# Approximate values from a learned model

Calculations on amorphous In38Sb33Si26Hf3 oxide with ML-r2SCAN+rVV10 (remark: a learned potential made the glass) yield an E of 89 GPa. Calculations on LaYIn$_{4}$ (Amm2, No. 38) with ML-r2SCAN yield an ω$_{p}$ of 3.59 eV. Calculations on a film of Al(111) on Ti-terminated 211 MAX-structured Ti$_{2}$SnC(0001) with ML-r2SCAN+rVV10 (remark: this method failed a lab check) yield a work of separation W$_{sep}$ of 3.79 J/m2. Calculations on HgZn$_{2}$Si$_{3}$As$_{6}$ (P1, No. 1) with ML-r2SCAN yield an electronic contribution to the dielectric constant from r2SCAN of 12.0.